Within ML-r²SCAN+rVV10, amorphous Ta56Co44 oxide (remark: a learned potential made the glass) is found to have an energy of formation from the elements of -2.63 eV/atom.

Al on the Mg site (Al$_{Mg}$) in Tb$_{2}$MgS$_{4}$ (space group Cmc2$_{1}$) was studied in an ML model of the study of a defect (r²SCAN, against HSE06's band edges) (remark: further charges may be stable), where its formation energy of the defect with the Fermi level at mid-gap, under growth conditions that favour it equals -0.63 eV.

a-Zr$_{0.6}$Hf$_{0.4}$O$_{2}$ on germanium was studied in ML-r²SCAN with hybrid band edges (remark: a learned potential made the glass; this method failed a lab check), where its conduction-band offset ΔE$_{c}$ (insulator relative to the semiconductor) equals 2.30 eV.

Within an ML model of a dielectric-dependent hybrid with spin–orbit coupling, the β-Al$_{0.5}$In$_{0.25}$Ga$_{1.25}$O$_{3}$/β-Ga$_{0.5}$Al$_{1.5}$O$_{3}$ heterojunction, strained to β-Ga$_{2}$O$_{3}$ (010) (remark: this method failed a lab check) is found to have a hole barrier from the first layer into the second layer of 0.23 eV.

Within ML-r²SCAN+rVV10, the (10-10) surface of Ta2Ni3Si (space group P63/mmc) is found to have a work function of 4.60 eV.

Within ML-r2SCAN meta-GGA, CeCoSi (space group Pnma) is found to have a predicted band gap of 0.00 eV.

MgAg$_{2}$Au$_{2}$ (space group C2/m) was studied in ML-r2SCAN meta-GGA, where its predicted band gap equals 0.00 eV.

the sodium niobate/BiGa$_{0.5}$Al$_{0.5}$O$_{3}$ heterojunction, strained to CaHfO$_{3}$ (001) was studied in an ML model of a dielectric-dependent hybrid with spin–orbit coupling (remark: this method failed a lab check), where its electron barrier from the first layer into the second layer equals 0.36 eV.

A neutral Ni vacancy defect (Vac$_{Ni}$) in Mg$_{2}$NiIn$_{8}$ (space group P4/mmm) (Ni-rich) was studied in ML-r2SCAN meta-GGA, where its energy of formation equals 0.59 eV.

tetragonal manganese(II) fluoride (110) grown on tetragonal Ga$_{2}$AsP(100) [zincblende (110)] was studied in ML-r²SCAN+rVV10 (remark: this method failed a lab check), where its work of separation W$_{sep}$ equals 0.70 J/m2.

amorphous Si28N24H48 at 2.262 g/cm³ was studied in ML-r²SCAN+rVV10 (remark: a learned potential made the glass), where its energy of formation from the elements equals -0.46 eV/atom.

Zr$_{9}$Ti$_{6}$Co$_{5}$Ge$_{10}$ (space group P$\bar{4}$m2) was studied in ML-r2SCAN meta-GGA, where its shear modulus of elasticity equals 84 GPa.

Within ML-r2SCAN meta-GGA, the Sc$_{8}$Al$_{3}$InNi$_{12}$ (001) surface (space group Pnma) is found to have a work function of 3.86 eV.

In2TcMo2As6Pd6 (space group P-42m) was studied in ML-r²SCAN+rVV10, where its predicted band gap equals 0.00 eV.

Within ML-r2SCAN meta-GGA, a crystalline Al$_{3}$Lu/a-ZrO$_{2}$ gate stack (remark: a learned potential made the glass; this method failed a lab check) is found to have an effective work function of 3.63 eV.

Within ML-r²SCAN and r²SCAN+rVV10, MnClO2·3H2O (space group P-1) is found to have a clamped-ion dielectric permittivity ε(∞) of 3.02.

Within an ML model of the study of a defect (r²SCAN, against HSE06's band edges), a N vacancy defect (Vac$_{N}$) in Zn$_{2}$GaTaN$_{4}$ (space group Pmn2$_{1}$) (remark: further charges may be stable) is found to have a formation energy of the defect with the Fermi level at mid-gap, under growth conditions that favour it of 2.03 eV.

Within ML-r²SCAN with hybrid band edges, a-Ti$_{0.8}$Ba$_{0.2}$O$_{1.8}$ on 4H-SiC (remark: a learned potential made the glass; this method failed a lab check) is found to have a conduction-band offset ΔE$_{c}$ (insulator relative to the semiconductor) of -0.24 eV.

Within ML-r²SCAN with HSE06 band edges, As on the Sn site (As$_{Sn}$) in Ag$_{2}$BeSnS$_{4}$ (space group I$\bar{4}$) (remark: further charges may be stable) is found to have a (0/+) charge transition level above the VBM of 1.21 eV.

TaMnIrAl (space group F$\bar{4}$3m) (temperature: 300) was studied in ML-r2SCAN meta-GGA, where its mean κ$_{lat}$ at 300 K with no phonon–isotope scattering (r2SCAN phonon BTE) equals 28.0 W/(m K).

W on Ta's site in LaTa3O9 (space group C2/m) was studied in ML-DD-RSH-CAM (remark: further charges may be stable), where its (−/0) charge transition level above the VBM equals 4.56 eV.

Within ML-r2SCAN meta-GGA, InGaP$_{2}$(001) covered by titanium monosilicide is found to have an interfacial energy γ of 0.48 J/m2.

Within ML-r2SCAN meta-GGA, InAlAs$_{2}$(110) covered by platinum digermanide is found to have an interfacial energy γ of 0.62 J/m2.

YCuS$_{2}$ (space group P2$_{1}$/c) was studied in ML-r2SCAN meta-GGA, where its static dielectric constant κ equals 16.9.